These calculated values have been blurred a little, so none is exact.

Modelling N on O's site next to a vacancy of O in theta-Al2O3 (C2/m) with approximate PBE0, one finds that the binding energy (positive if they attract) (N_O(-1) + v_O(+2) → N_O–v_O(+1)) is about 1.63 eV.
When a substitutional Hf impurity at the Zr site next to a substitutional Ta impurity at the Zr site in monoclinic zirconium(IV) oxide (P2_1/c) is treated with approximate r2SCAN, the lowest energy found relative to the nearest pair (charge +1, 4.56 Å apart) is 0.0 eV.
The entry for P6_3/mmc Pt2Si3 (0001) deposited on F-43m GaSb (110) (remark: this method failed a lab check: a barrier's change between two metals on one substrate) records the approximate r2SCAN+rVV10 with HSE06 band edges hole barrier as -0.06 eV.
Within the approximate r2SCAN+rVV10 with HSE06 band edges approximation, the hole barrier from the lower sheet into the upper for monolayer PtSeS stacked on monolayer SnS (remark: this method failed a lab check: barrier for holes) takes the value 1.03 eV.
For reference, the approximate HSE06 binding energy (positive if they attract) (between neutral defects) for a substitutional Sr impurity at the La site next to a substitutional Y impurity at the La site in A-lanthanum sesquioxide is about 0.08 eV.
Based on approximate r2SCAN, the unrelaxed work of separation for Mo3Mn on top of ZrO2 (remark: a learned potential made the glass) is estimated at 2.9 J/m².
Approximate r2SCAN lowest energy found relative to the nearest pair (charge +4, 4.45 Å apart) for an oxygen divacancy in rutile titanium(IV) oxide (P4_2/mnm) (remark: sensitive to the host's soft mode; v_O–v_O(+4) may not be converged): about -0.1 eV.
When Nb migration by the vacancy mechanism in Au (Fm-3m, fcc, on Au's site, paired with a vacancy of Au) is treated with approximate r2SCAN, the vacancy formation energy is 0.50 eV.
Result for the Ti–vacancy pair moving on the Zr sublattice in monoclinic zirconium(IV) oxide (P2_1/c, q=-4), approximate HSE06 level, migration barrier (along [0 0 1]): 1.8 eV.
In the approximate r2SCAN description of Cd incorporated on Al or Ga sites at the AlAs/GaAs(001) heterojunction interface (areal density 1.56 × 10¹⁴ cm⁻²), the energy relative to the main interface site (in place of Ga, in the eighth atomic layer of GaAs) is about -0.04 eV.
What does approximate r2SCAN+rVV10 give for the work of separation of I4_1/a SrZnF4 (001) deposited on P-4m2 AlInP2 (001) [zincblende (100)]? 0.99 J/m².
